Estimates, from a fitted model

For each compound: ML-estimated bulk modulus [GPa]; ML-estimated enthalpy of formation ΔH_f [eV/atom]; ML-estimated thermal conductivity κ [W/(m K)]
Ru4Bi12Ce = 75, -0.13, 0.87
PtH = 215, 0.09, 45.2
Ta0.3Nb0.7P0.83 = 190, -0.95, 14.7
Al0.8Co6.26Fe0.06W0.88 = 210, -0.10, 20.0
Au0.03Pd0.97Nb2 = 201, -0.19, 25.5
BiCaIO2 (space group #139) = 41.6, -1.95, 1.34
Co2C2 = 267, 0.11, 14.6
OsCe3O7 = 140, -3.06, 2.48
Rh2ZnSe4 = 95, -0.58, 3.88
Pt0.13Ru0.87 = 311, -0.01, 77
CrBr0.6887N0.2813 = 50, -0.66, 2.76
CrLa2N3 = 134, -1.39, 3.34
MoCrAl = 181, -0.15, 10.3
Ni2CaKB2O6F = 95, -2.45, 3.14
CuS4Sb2 = 30.7, -0.31, 1.10
Al2Lu2CO7 = 160, -3.27, 3.11
Ni0.7Co0.3 = 189, -0.03, 138
RbHCl2 (space group #140) = 14.0, -1.53, 1.12
Pt4Si24 = 130, -0.19, 15.3
Bi2TcI = 32.0, -0.07, 1.37
SrAlSiAgO5 = 118, -2.81, 2.02
SbS2 = 29.3, -0.25, 2.02
NaBiSe2S6 = 22.9, -0.31, 0.76
Pb0.2Sn0.8S = 36.5, -0.50, 0.63
SnY4S7 = 66, -1.99, 1.29
EuSi3TeO10 = 78, -2.74, 3.85
zirconium tetrabromide (ZrBr4) = 10.6, -1.58, 0.93
Pr2AlZn6P7 = 73, -0.72, 2.27
Sm2Ca2O5 = 116, -3.56, 2.04
Zn3As2S8 = 32.9, -0.50, 2.19
Nb15O19 = 232, -2.41, 6.2
Nb3In0.539Te3.95S0.05 = 74, -0.54, 1.49